Machine-learning estimates, not calculations

formula; method; remark; separation work [J/m^2]
Co₂Si (101)/PdHg (110); ML-estimated r2SCAN+rVV10; -; 3.11
Ni₂Si (001)/MgIn₂S₄ (100); ML-estimated r2SCAN+rVV10; this method failed a lab check: work of separation; 1.44